SPt₂Zn₄ [I4/mmm] / ML-r2SCAN / interband part of Im ε(ω) at a photon energy of 5 eV 7.03
Ta12P7 [P-6] / ML-r2SCAN / interband part of Im ε(ω) at a photon energy of 5 eV 11.8
Ba4In5Sn2 [P2/m] / ML-r2SCAN / interband part of Im ε(ω) at a photon energy of 5 eV 4.73
Ru₃PdGa₄ intermetallic [Pmmm] / ML-r2SCAN / interband part of Im ε(ω) at a photon energy of 5 eV 6.00
Fe₆Si₂P [P6̄2m] / ML-r2SCAN / interband part of Im ε(ω) at a photon energy of 5 eV 8.09
Si₃N [P4̄m2] / ML-r2SCAN / interband part of Im ε(ω) at a photon energy of 5 eV 12.5
Ga₈SnBi₂ intermetallic [Immm] / ML-r2SCAN / interband part of Im ε(ω) at a photon energy of 5 eV 2.75
BaCaAuSi₃ (barium calcium gold silicide) [Fmmm] / ML-r2SCAN / interband part of Im ε(ω) at a photon energy of 5 eV 7.08
ScTiGa4 [F-43m] / ML-r2SCAN / interband part of Im ε(ω) at a photon energy of 5 eV 12.3
Ti₂RhPdAu₂Al₂ [P4̄m2] / ML-r2SCAN / interband part of Im ε(ω) at a photon energy of 5 eV 9.9
BaAuBi₂ intermetallic [Cmcm] / ML-r2SCAN+rVV10 / interband part of Im ε(ω) at a photon energy of 5 eV 6.61
CaSn intermetallic [I4₁/amd] / ML-r2SCAN / interband part of Im ε(ω) at a photon energy of 5 eV 5.74
Sr₂Pd₃AsP₂ [Immm] / ML-r2SCAN / interband part of Im ε(ω) at a photon energy of 5 eV 6.10
Mg₃Ag₆Ga₂ intermetallic [C2/m] / ML-r2SCAN / interband part of Im ε(ω) at a photon energy of 5 eV 2.75
CaAu4Al3 [P1] / ML-r2SCAN / interband part of Im ε(ω) at a photon energy of 5 eV 4.65
MnNb4CoGe6 [P2221] / ML-r2SCAN / interband part of Im ε(ω) at a photon energy of 5 eV 14.6
ScZr₂Ba₄ intermetallic [I4/mmm] / ML-r2SCAN / interband part of Im ε(ω) at a photon energy of 5 eV 2.58
Ca₅Cr₂Ga₆Pd₃ intermetallic [P4/mmm] / ML-r2SCAN / interband part of Im ε(ω) at a photon energy of 5 eV 5.29
Si2Sb6Te2RhSe10 [C2/m] / ML-r2SCAN+rVV10 / interband part of Im ε(ω) at a photon energy of 5 eV 6.08
Tb₂PtSe (terbium platinum selenide) [R3̄m] / ML-r2SCAN / interband part of Im ε(ω) at a photon energy of 5 eV 8.6
ScIr₂Si₂ (scandium iridium silicide) [P4/nmm] / ML-r2SCAN / interband part of Im ε(ω) at a photon energy of 5 eV 8.5
Bi2IrSe6 [C2/m] / ML-r2SCAN+rVV10 / interband part of Im ε(ω) at a photon energy of 5 eV 9.3
sodium thallide [P6₃/mmc] / ML-r2SCAN / interband part of Im ε(ω) at a photon energy of 5 eV 2.27
Zn₃PdPt₂ intermetallic [P4/mmm] / ML-r2SCAN / interband part of Im ε(ω) at a photon energy of 5 eV 6.48
Sr₂GeRuO₆ [I4/m] / ML-r2SCAN / interband part of Im ε(ω) at a photon energy of 5 eV 3.00
PdCrFeGa [F-43m] / ML-r2SCAN / interband part of Im ε(ω) at a photon energy of 5 eV 8.01
Dy₂Ni₂Y intermetallic [P6̄m2] / ML-r2SCAN+rVV10 / interband part of Im ε(ω) at a photon energy of 5 eV 5.19
Zr₆In₃Ag₆Au intermetallic [P6̄2m] / ML-r2SCAN / interband part of Im ε(ω) at a photon energy of 5 eV 8.23
ScSbPt [I4mm] / ML-r2SCAN / interband part of Im ε(ω) at a photon energy of 5 eV 10.3
ScHf₂Zn₉ intermetallic [R3̄m] / ML-r2SCAN / interband part of Im ε(ω) at a photon energy of 5 eV 9.7
Ga₄ZrMn₅ intermetallic [P4/mmm] / ML-r2SCAN / interband part of Im ε(ω) at a photon energy of 5 eV 9.9
CaMg₄Pt₂ intermetallic [P4₂/mnm] / ML-r2SCAN / interband part of Im ε(ω) at a photon energy of 5 eV 3.47